Compound  Functional  Remark  Electron barrier from the first layer into the second layer [eV]
junction between β-(InₓGa₁₋ₓ)₂O₃ (x = 0.125) and β-AlInₓGa₁₋ₓO₃ (x = 0.5) on β-Al₀.₇₅Ga₁.₂₅O₃(001)  an ML model of a dielectric-dependent hybrid + spin-orbit coupling  this method failed a lab check  0.3
junction between BaHfₓGe₁₋ₓO₃ (x = 0.5) and KNbO₃ on SrGeO₃(001)  an ML model of a dielectric-dependent hybrid + spin-orbit coupling  this method failed a lab check  -3.4
junction between K₀.₅Ag₀.₅Ta₀.₇₅Nb₀.₂₅O₃ and LaₓBi₁₋ₓGaO₃ (x = 0.5) on K₀.₅Ag₀.₅Ta₀.₂₅Sb₀.₇₅O₃(001)  an ML model of a dielectric-dependent hybrid + spin-orbit coupling  this method failed a lab check  1.3
SrZr0.75Sn0.25O3/PbHfO3 on SrHf0.5Ti0.5O3(001)  an ML model of a dielectric-dependent hybrid + spin-orbit coupling  this method failed a lab check  -1.6
junction between CaSnO₃ and PbHfₓTi₁₋ₓO₃ (x = 0.5) on KTaO₃(001)  an ML model of a dielectric-dependent hybrid + spin-orbit coupling  this method failed a lab check  0.0
junction between β-AlGaO₃ and β-Al₀.₅In₀.₂₅Ga₁.₂₅O₃ on β-Al₀.₅Ga₁.₅O₃(010)  an ML model of a dielectric-dependent hybrid + spin-orbit coupling  this method failed a lab check  -0.9
junction between Ba₀.₅Pb₀.₅Ti₀.₅Ge₀.₅O₃ and PbSnO₃ on SrTiO₃(001)  an ML model of a dielectric-dependent hybrid + spin-orbit coupling  this method failed a lab check  -0.6
junction between β-(InₓGa₁₋ₓ)₂O₃ (x = 0.125) and β-AlGaO₃ on β-Al₀.₂₅Ga₁.₇₅O₃(001)  an ML model of a dielectric-dependent hybrid + spin-orbit coupling  this method failed a lab check  1.1
junction between β-(InₓGa₁₋ₓ)₂O₃ (x = 0.125) and β-AlInₓGa₁₋ₓO₃ (x = 0.5) on β-Al₁.₅In₀.₂₅Ga₀.₂₅O₃(001)  an ML model of a dielectric-dependent hybrid + spin-orbit coupling  this method failed a lab check  0.3
junction between KNbO₃ and AgTaO₃ on Ba₀.₅Pb₀.₅Sn₀.₅Ti₀.₅O₃(001)  an ML model of a dielectric-dependent hybrid + spin-orbit coupling  this method failed a lab check  0.8
junction between Ba₀.₅Pb₀.₅Sn₀.₇₅Ti₀.₂₅O₃ and SrSnO₃ on PrScO₃(001)  an ML model of a dielectric-dependent hybrid + spin-orbit coupling  this method failed a lab check  -0.5
junction between BaₓSr₁₋ₓZrO₃ (x = 0.5) and SrTiO₃ on SrTiO₃(001)  an ML model of a dielectric-dependent hybrid + spin-orbit coupling  this method failed a lab check  -1.4